Q: What does ML-r²SCAN give for Ra$_{4}$IN$_{2}$Cl [R$\bar{3}$m, #166]?
A: The electronic permittivity by r2SCAN is 5.12.

Q: What does ML-r²SCAN give for TaRh$_{3}$Ni$_{12}$ [P4/mmm, #123]?
A: The shear modulus is 96 GPa.

Q: What does ML-r²SCAN give for a neutral Ti vacancy in Ti2ReBe [P4/mmm] (Ti-rich)?
A: The formation energy is 3.65 eV.

Q: What does ML-r²SCAN give for an amorphous SiO$_{2}$–HfO$_{2}$ dielectric stack incorporating a layer of Ce–P–O with cation fractions of 50% Ce and 50% P (remark: a learned potential made the glass; this method failed a lab check; the HfO2 is largely crystalline)?
A: The threshold shift is -0.584 V.

Q: What does ML-r2SCAN+rVV10 give for melt-quenched amorphous tantalum lanthanum silicon oxynitride (Ta$_{0.57}$La$_{0.35}$Si$_{0.08}$O$_{0.469}$N$_{1.094}$) (remark: a learned potential made the glass)?
A: The Young's modulus is 114 GPa.

Q: What does ML-r2SCAN+rVV10 with HSE06 band edges give for a magnesium-on-barium antisite defect in MgBa$_{3}$S$_{4}$ [P$\bar{4}$3m, #215] (growth conditions most conducive to defect formation) (remark: further charges may be stable)?
A: The formation energy with Fermi level in mid gap is 0.79 eV.

Q: What does ML-r2SCAN+rVV10 give for melt-quenched amorphous Si$_{0.51}$Mg$_{0.41}$K$_{0.08}$O$_{1.47}$ (remark: a learned potential made the glass)?
A: The formation energy is -2.96 eV/atom.

Task: estimate the ML-r2SCAN with HSE06 band edges result for a manganese-on-scandium substitution in YSc$_{3}$Se$_{6}$ [P2$_{1}$/m, #11] (remark: further charges may be stable).
Answer: transition level above valence band (0/-1) 0.47 eV

Q: What does ML-HSE06 give for K$_{4}$Ti$_{2}$(PO$_{4}$)F$_{9}$ [P2$_{1}$/c, #14]?
A: The estimated band gap is 5.06 eV.

Task: estimate the ML-r2SCAN with HSE06 band edges result for Sn vacancy in BaCu2SnSe4 [P3121] (in the growth that favours it most) (remark: further charges may be stable).
Answer: formation energy with Fermi level in mid gap 2.17 eV

Task: estimate the ML-r²SCAN result for SrPdPtIn$_{5}$ [Imm2, #44].
Answer: estimated band gap 0.00 eV

Task: estimate the ML-r2SCAN+rVV10 with HSE06 band edges result for GdScO$_{3}$(001) (Pnma) on GeO$_{2}$(110) (P4$_{2}$/mnm) (remark: 4f levels left out).
Answer: valence offset (film less substrate) -0.06 eV

Task: estimate the ML-r2SCAN+rVV10 result for SrCaMgBi$_{2}$ [Cmc2$_{1}$, #36] (at a temperature of 300 K).
Answer: isotopically pure lattice thermal conductivity 1.63 W/(m K)

Q: What does ML-HSE06 with spin–orbit coupling give for In0.125Ga0.875Sb/In0.1875Al0.25Ga0.5625Sb on InP(001) (remark: this method failed a lab check)?
A: The electron barrier from the first layer into the second is 0.07 eV.

Task: estimate the ML-r2SCAN with HSE06 band edges result for a NbCo$_{2}$ contact on SiGe(100) (remark: this method failed a lab check).
Answer: electron barrier 0.62 eV

Q: What does ML-r²SCAN give for KGd$_{3}$MgHfO$_{8}$ [P$\bar{4}$2$_{1}$m, #113]?
A: The electronic permittivity is 3.77.

Q: What does ML-r²SCAN give for FePdZn [Imma]?
A: The bulk modulus is 151 GPa.

Task: estimate the ML-r²SCAN result for the (1 1 $\bar{1}$) facet of Zn$_{4}$PdRh [C2/m, #12].
Answer: surface energy 1.35 J/m²

Task: estimate the ML-HSE06 result for the (1 0 0) facet of C$_{20}$H$_{24}$CoN$_{14}$O$_{4}$ [P$\bar{1}$, #2] (from the bulk band edges).
Answer: ionization energy 6.14 eV

Q: What does ML-r2SCAN with HSE06 band edges give for a lutetium-on-strontium substitution in Sr$_{3}$InRhO$_{6}$ [R$\bar{3}$c, #167] (growth conditions most conducive to defect formation) (remark: further charges may be stable)?
A: The formation energy with Fermi level in mid gap is 1.28 eV.

Task: estimate the ML-r2SCAN+rVV10 result for Ca$_{4}$BiSbO [I4mm, #107].
Answer: electron effective mass 0.28 electron masses

Q: What does an ML model of a dielectric-dependent hybrid with spin–orbit coupling give for the BaHf$_{0.25}$Zr$_{0.75}$O$_{3}$/KNb$_{0.75}$Ta$_{0.25}$O$_{3}$ heterojunction on a (001) PbHfO$_{3}$ substrate (remark: this method failed a lab check)?
A: The electron barrier from the first layer into the second is -2.03 eV.

Task: estimate the ML-r²SCAN result for the (100) surface of Au2PtBi [Pmma].
Answer: surface energy 0.72 J/m²

Q: What does ML-r²SCAN give for Ti$_{5}$AlAuN$_{4}$ [P$\bar{3}$1m, #162]?
A: The estimated band gap is 0.00 eV.

Q: What does ML-r²SCAN give for the (4 0 1) facet of Zn$_{5}$Ni$_{3}$ [Cmmm, #65]?
A: The work function is 4.66 eV.

Q: What does ML-r2SCAN+rVV10 give for RbTbSe$_{2}$(0001) (R$\bar{3}$m) covered by LaSeF(0001) (P6$_{3}$/mmc) (remark: this method failed a lab check)?
A: The work of separation is 0.66 J/m².

Task: estimate the ML-RPBE result for the (1 1 0) facet of Ir$_{3}$Cr [Fm$\bar{3}$m, #225].
Answer: adsorption energy of C by RPBE 1.23 eV

Task: estimate the ML-r2SCAN+rVV10 result for melt-quenched amorphous hafnium scandium oxynitride (Hf$_{0.72}$Sc$_{0.28}$O$_{1.423}$N$_{0.291}$) (remark: a learned potential made the glass).
Answer: density 8.29 g/cm³

Q: What does ML-r2SCAN+U on a learned potential's paths give for Ag vacancy (V_{Ag}) diffusion in Ag2CeO3 [C2/m] (ion charge: 2, path: the easiest)?
A: The migration barrier is 0.33 eV.

Task: estimate the ML-r2SCAN+rVV10 with HSE06 band edges result for Pb(111)/BaO-terminated BaSnO$_{3}$(001).
Answer: electron barrier -0.13 eV

Q: What does ML-r²SCAN give for Pd5B2 on Ga2AsP(001)?
A: The interface energy is 0.60 J/m².

Task: estimate the ML-r2SCAN+rVV10 with HSE06 band edges result for the MoS$_{2}$ monolayer/1T-TaS$_{2}$ interface (remark: this method failed a lab check).
Answer: electron barrier 1.06 eV